# Estimates from a network trained on simulations for known or invented materials (not calculations)

| Formula | Symmetry | System | Theory | E_f [eV] |
|---|---|---|---|---|
| NaTaO2 | P63/mmc | neutral O vacancy, O-rich chemical potentials | ML-r2SCAN | 6.15 |